# A fitted model's guesses for known or invented materials (not first-principles results)

When the junction between β-(InxGa1−x)2O3 (x = 0.25) and β-(AlxGa1−x)2O3 (x = 0.125), coherently strained to (010)-oriented β-Ga2O3 is calculated with an ML model of a dielectric-dependent hybrid + spin-orbit coupling (remark: this method failed a lab check), the VBO (β-In0.5Ga1.5O3 − β-Al0.25Ga1.75O3) is 0.02 eV. When the junction between β-Al0.5In0.25Ga1.25O3 and β-(AlxIn1−x)2O3 (x = 0.75), coherently strained to (001)-oriented β-Al0.25Ga1.75O3 is calculated with an ML model of a dielectric-dependent hybrid + spin-orbit coupling (remark: this method failed a lab check), the VBO (β-Al0.5In0.25Ga1.25O3 − β-Al1.5In0.5O3) is 0.32 eV. When the junction between PbZrO3 and LaAlxY1−xO3 (x = 0.25), coherently strained to (001)-oriented SrZr0.75Sn0.25O3 is calculated with an ML model of a dielectric-dependent hybrid + spin-orbit coupling (remark: this method failed a lab check), the VBO (PbZrO3 − LaAl0.25Y0.75O3) is 0.73 eV. When NaNbO3/SrTiO3 on PbZrO3(001) is calculated with an ML model of a dielectric-dependent hybrid + spin-orbit coupling (remark: this method failed a lab check), the VBO (NaNbO3 − SrTiO3) is -0.04 eV. We ran an ML model of a dielectric-dependent hybrid + spin-orbit coupling on the junction between β-Ga2O3 and β-(AlxGa1−x)2O3 (x = 0.75), coherently strained to (−201)-oriented β-Ga2O3 (remark: this method failed a lab check) and found that its VBO (β-Ga2O3 − β-Al1.5Ga0.5O3) is 0.36 eV. When SrTiO3/BiGaO3 on LaScO3(001) is calculated with an ML model of a dielectric-dependent hybrid + spin-orbit coupling (remark: this method failed a lab check), the VBO (SrTiO3 − BiGaO3) is -0.49 eV. When the junction between PbHfO3 and KNbO3, coherently strained to (001)-oriented BaZrO3 is calculated with an ML model of a dielectric-dependent hybrid + spin-orbit coupling (remark: this method failed a lab check), the VBO (PbHfO3 − KNbO3) is 0.34 eV. We ran an ML model of a dielectric-dependent hybrid + spin-orbit coupling on BiAlO3/Y0.5Bi0.5ScO3 on SrTiO3(001) (remark: this method failed a lab check) and found that its VBO (BiAlO3 − Y0.5Bi0.5ScO3) is -0.41 eV. When the junction between AgNbO3 and KTaxNb1−xO3 (x = 0.5), coherently strained to (001)-oriented LaScO3 is calculated with an ML model of a dielectric-dependent hybrid + spin-orbit coupling (remark: this method failed a lab check), the VBO (AgNbO3 − KTa0.5Nb0.5O3) is 0.64 eV. We ran an ML model of a dielectric-dependent hybrid + spin-orbit coupling on the junction between BaxSr1−xZrO3 (x = 0.5) and KNbO3, coherently strained to (001)-oriented LaInO3 (remark: this method failed a lab check) and found that its VBO (Ba0.5Sr0.5ZrO3 − KNbO3) is -0.65 eV. When the junction between BaTiO3 and KxAg1−xNbO3 (x = 0.5), coherently strained to (001)-oriented SrHf0.5Sn0.5O3 is calculated with an ML model of a dielectric-dependent hybrid + spin-orbit coupling (remark: this method failed a lab check), the VBO (BaTiO3 − K0.5Ag0.5NbO3) is -0.08 eV. We ran an ML model of a dielectric-dependent hybrid + spin-orbit coupling on the junction between KSbO3 and NaTaO3, coherently strained to (001)-oriented Sr0.5Ca0.5HfO3 (remark: this method failed a lab check) and found that its VBO (KSbO3 − NaTaO3) is -0.13 eV. We ran an ML model of a dielectric-dependent hybrid + spin-orbit coupling on the junction between NaSbO3 and SrZrO3, coherently strained to (001)-oriented KNbO3 (remark: this method failed a lab check) and found that its VBO (NaSbO3 − SrZrO3) is -0.21 eV. We ran an ML model of a dielectric-dependent hybrid + spin-orbit coupling on the junction between β-AlxIn1−xGaO3 (x = 0.75) and β-(AlxGa1−x)2O3 (x = 0.375), coherently strained to (010)-oriented β-Al1.5Ga0.5O3 (remark: this method failed a lab check) and found that its VBO (β-Al0.75In0.25GaO3 − β-Al0.75Ga1.25O3) is 0.07 eV. We ran an ML model of a dielectric-dependent hybrid + spin-orbit coupling on the junction between BaSnO3 and BiAlxLu1−xO3 (x = 0.5), coherently strained to (001)-oriented LaInO3 (remark: this method failed a lab check) and found that its VBO (BaSnO3 − BiAl0.5Lu0.5O3) is -1.03 eV. We ran an ML model of a dielectric-dependent hybrid + spin-orbit coupling on the junction between KTaO3 and PbZrxGe1−xO3 (x = 0.25), coherently strained to (001)-oriented SrTiO3 (remark: this method failed a lab check) and found that its VBO (KTaO3 − PbZr0.25Ge0.75O3) is -1.00 eV. We ran an ML model of a dielectric-dependent hybrid + spin-orbit coupling on β-Ga2O3/β-Al1.25Ga0.75O3 on β-Al1.25In0.5Ga0.25O3(001) (remark: this method failed a lab check) and found that its VBO (β-Ga2O3 − β-Al1.25Ga0.75O3) is 0.19 eV. We ran an ML model of a dielectric-dependent hybrid + spin-orbit coupling on the junction between β-(AlxGa1−x)2O3 (x = 0.25) and β-(AlxIn1−x)2O3 (x = 0.75), coherently strained to (010)-oriented β-Al1.25In0.5Ga0.25O3 (remark: this method failed a lab check) and found that its VBO (β-Al0.5Ga1.5O3 − β-Al1.5In0.5O3) is 0.35 eV. We ran an ML model of a dielectric-dependent hybrid + spin-orbit coupling on the junction between NaSbO3 and PbGeO3, coherently strained to (001)-oriented YLuO3 (remark: this method failed a lab check) and found that its VBO (NaSbO3 − PbGeO3) is -1.33 eV. We ran an ML model of a dielectric-dependent hybrid + spin-orbit coupling on La0.5Y0.5GaO3/KTaO3 on SrTiO3(001) (remark: this method failed a lab check) and found that its VBO (La0.5Y0.5GaO3 − KTaO3) is 0.03 eV. We ran an ML model of a dielectric-dependent hybrid + spin-orbit coupling on the junction between KNbxSb1−xO3 (x = 0.75) and BaHfxSn1−xO3 (x = 0.75), coherently strained to (001)-oriented PbHfO3 (remark: this method failed a lab check) and found that its VBO (KNb0.75Sb0.25O3 − BaHf0.75Sn0.25O3) is 0.46 eV. When Ba0.5Ca0.5TiO3/LaAl0.5Sc0.5O3 on La0.5Y0.5ScO3(001) is calculated with an ML model of a dielectric-dependent hybrid + spin-orbit coupling (remark: this method failed a lab check), the VBO (Ba0.5Ca0.5TiO3 − LaAl0.5Sc0.5O3) is 0.29 eV. When the junction between LaScO3 and K0.5Ag0.5Ta0.5Sb0.5O3, coherently strained to (001)-oriented Ba0.5Sr0.5HfO3 is calculated with an ML model of a dielectric-dependent hybrid + spin-orbit coupling (remark: this method failed a lab check), the VBO (LaScO3 − K0.5Ag0.5Ta0.5Sb0.5O3) is -0.05 eV. When the junction between La0.5Bi0.5Sc0.25Lu0.75O3 and PbZrO3, coherently strained to (001)-oriented SrZr0.75Sn0.25O3 is calculated with an ML model of a dielectric-dependent hybrid + spin-orbit coupling (remark: this method failed a lab check), the VBO (La0.5Bi0.5Sc0.25Lu0.75O3 − PbZrO3) is -0.06 eV.